Estimated by a model fitted to DFT

tetragonal NbP(001) on top of cubic ScSe(100); estimated r2SCAN+rVV10; interface separation energy: 1.96 J m-2